Formula & Symmetry & Method & Estimated bandgap energy [eV] \\
\hline
trigonal Cu2TiS3 (copper titanium sulfide) & P31m & ML-hybrid DFT (HSE06) & 1.0 \\
orthorhombic Mg2Si2SbP3 & Pnma & ML-G0W0 with spin-orbit coupling & 1.6 \\
orthorhombic CaTh10MoO24 (calcium thorium molybdenum oxide) & Immm & ML-hybrid DFT (HSE06) & 3.2 \\
orthorhombic Ba4As2O & Cmce & ML-hybrid DFT (HSE06) & 1.4 \\
triclinic Al7TiW12O48 (aluminum titanium tungsten oxide) & P1 & ML-hybrid DFT (HSE06) & 2.3 \\
tetragonal ThOS & P4/nmm & ML-DD-r²SCANH with spin-orbit coupling & 2.3 \\
orthorhombic Rb2AgVS4 (rubidium silver vanadium sulfide) & Fddd & ML-hybrid DFT (HSE06) & 2.3 \\
orthorhombic Tl2KCsH4Se4 & Ibam & ML-G0W0 with spin-orbit coupling & 2.7 \\
orthorhombic Cu2ReBr6 (copper rhenium bromide) & Pnn2 & ML-hybrid DFT (HSE06) & 2.0 \\
monoclinic TlSbP2S6 & P21 & ML-hybrid DFT (HSE06) & 2.8 \\
triclinic ScRbHBP2O9 & P-1 & ML-DD-RSH-CAM & 10.2 \\
CaBr2 & P-62m & ML-hybrid DFT (HSE06) & 5.3 \\
cubic Ta3Si3BN10 & P-43m & ML-hybrid DFT (HSE06) & 2.1 \\
triclinic AgZn3InS5 (silver zinc indium sulfide) & P1 & ML-hybrid DFT (HSE06) & 2.4 \\
monoclinic GaLaTeO6 & P21/c & ML-hybrid DFT (HSE06) & 4.8 \\
triclinic H22C8S2BrNO4 & P-1 & ML-hybrid DFT (HSE06) & 6.0 \\
orthorhombic SnMgSiO5 & Pnma & ML-hybrid DFT (HSE06) & 4.8 \\
orthorhombic Be23Si5N22 & Pmm2 & ML-hybrid DFT (HSE06) & 4.1 \\
cubic Ba24Te7MoO48 & Fm-3m & ML-hybrid DFT (HSE06) & 3.7 \\
Zn3Ga2Ag2HgTe4S4 & P1 & ML-DD-r²SCANH with spin-orbit coupling & 1.8 \\
KAlZr2N4 & Cmcm & ML-hybrid DFT (HSE06) & 2.1 \\
monoclinic Ca8Mn3N8 (calcium manganese nitride) & C2/m & ML-hybrid DFT (HSE06) & 0.1 \\
Be2B2O5 & Cc & ML-DD-r²SCANH & 11.2 \\
monoclinic GeIrI5 & P21 & ML-hybrid DFT (HSE06) & 2.3 \\
rhombohedral KRbMg2I6 (potassium rubidium magnesium iodide) & R-3m & ML-hybrid DFT (HSE06) & 4.1 \\
triclinic HgCdGd2Na6Br16 & P-1 & ML-hybrid DFT (HSE06) & 3.3 \\
triclinic Bi11O20P & P1 & ML-hybrid DFT (HSE06) & 2.4 \\
tetragonal Mg31HgSe31 (magnesium mercury selenide) & P4mm & ML-hybrid DFT (HSE06) & 2.3 \\
orthorhombic V2As24O41 & P222 & ML-hybrid DFT (HSE06) & 3.1 \\
orthorhombic SnBa2TeSe5 & Cmc21 & ML-hybrid DFT (HSE06) & 0.0 \\
rhombohedral BaNi2P2O8 & R-3 & ML-hybrid DFT (HSE06) & 5.6 \\
monoclinic Ca3UN4 (calcium uranium nitride) & P2/c & ML-hybrid DFT (HSE06) & 2.7 \\